Estimates for ideal, clean interfaces

Formula & Functional & Work of separation [J/m²] \\
\hline
LaRu2(100) [Fd-3m]/Pd7Se4(100) [P2_12_12] & ML-estimated r2SCAN+rVV10 & 3.31 \\
Fm-3m Co2MnSi(111) on Cmcm CaAg(111) & ML-estimated r2SCAN+rVV10 & 2.59 \\